Surrogate-model predictions

ML-predicted r2SCAN+rVV10 gives an Im-3m Nb(100)/Pm-3m MgAg(100) stack a work of separation of 3.37 J/m².